Estimated by a model fitted to DFT

When C on In's site next to Cl on O's site in bixbyite In2O3 (Ia-3) is calculated with ML-DFT-HSE06, the binding energy (C_{In}•• + Cl_{O}• -> (C_{In}–Cl_{O})•••, energy cost of separating the pair) is 0.25 eV. When S on O's site next to Si on O's site in HfO2 (Pca21) is calculated with estimated DFT-HSE06, the binding energy (S_{O}× + Si_{O}•• -> (S_{O}–Si_{O})••, energy cost of separating the pair) is 1.63 eV. We ran ML-DFT-HSE06 on Ga on N's site next to O on N's site in wurtzite AlN (P63mc) and found that its binding energy (Ga_{N}• + O_{N}• -> (Ga_{N}–O_{N})••, energy cost of separating the pair) is -0.17 eV. We ran surrogate DFT-HSE06 on W migration by the vacancy mechanism in InP (F-43m) (zinc-blende, on In's site, paired with a vacancy of In, charge 0) and found that its migration barrier is 2.24 eV.